Estimated by a model fitted to DFT

Formula, Method, Remark, Work of separation [J m⁻²]
cubic FeRh(110)/rhombohedral ZnTiO3(10-14) stack, ML-estimated r2SCAN+rVV10, this method failed a lab check: work of separation, 2
pyrochlore Bi2Ru2O7(100)/monoclinic AlNbO4(20-1) stack, ML-estimated r2SCAN+rVV10, this method failed a lab check: work of separation, 1
tetragonal MoO2(101)/D022 NbGa3(101) stack, ML-estimated r2SCAN+rVV10, -, 2.2
rhombohedral HgIn(01-12)/hexagonal MoSe2(0001) stack, ML-estimated r2SCAN+rVV10, this method failed a lab check: work of separation, 0.5
cubic LaRu2(110)/hexagonal LiPd(10-10) stack, ML-estimated r2SCAN+rVV10, -, 3.1
P-3m1 ZrS2(0001) on P21/m V2O5(001), ML-estimated r2SCAN+rVV10, -, 0.2
rhombohedral AgScO2(01-12)/rhombohedral Sr2NI(10-11) stack, ML-estimated r2SCAN+rVV10, -, 0.6
tetragonal Nb5Si3(101)/fcc Co(110) stack, ML-estimated r2SCAN+rVV10, -, 4.2